# Estimates from a network trained on simulations for possibly hypothetical materials (not simulated directly)

crystal	symmetry	case	functional	remark	result
Ca$_{3}$BiN(110) deposited on ScGaN$_{2}$(110) [Pmc2$_{1}$] [wurtzite (10-10)]	-	-	ML-r2SCAN+rVV10	this method failed a lab check	work of separation W$_{sep}$ 1.25 J/m^2
Ta30Pd3Rh2Au5	Pm	(11-2) surface	ML-DFT-r2SCAN	-	work function Φ 4.24 eV
MgCu$_{2}$(111) deposited on Ge(111), coincidence cell 3	-	-	ML-r2SCAN+rVV10	this method failed a lab check	work of separation W$_{sep}$ 2.41 J/m^2
β-In0.25Ga1.75O3/β-Al1.25Ga0.75O3 on β-Ga2O3(−201)	-	-	an ML model of a dielectric-dependent hybrid+SOC	this method failed a lab check	conduction band step from β-In$_{0.25}$Ga$_{1.75}$O$_{3}$ to β-Al$_{1.25}$Ga$_{0.75}$O$_{3}$ 1.06 eV